formula & symmetry & theory & volume [Å³ per atom] \\
\hline
Ni$_{3}$Cd$_{3}$TiTeO$_{16}$ & P2$_{1}$/m, No. 11 & ML-r2SCAN+U & 11.1 \\
YSbTe$_{4}$ & P$\bar{1}$, No. 2 & ML-r2SCAN+rVV10 & 34.5 \\
PtRb$_{2}$H$_{6}$ & Cm, No. 8 & ML-r²SCAN & 16.6 \\
Nb$_{4}$TlBr$_{11}$ & Pmma, No. 51 & ML-r2SCAN+rVV10 & 27.2 \\
lithium gallium diselenide & Pmn2$_{1}$, No. 31 & ML-r²SCAN & 23.3 \\
Zr6Sc2Mg & P42/mnm & ML-r²SCAN & 23.4 \\
Ir$_{4}$Fe$_{4}$Mn & I4/mmm, No. 139 & ML-r²SCAN & 13.3 \\
IrMnNi$_{2}$O$_{8}$ & Cmm2, No. 35 & ML-r²SCAN & 9.76 \\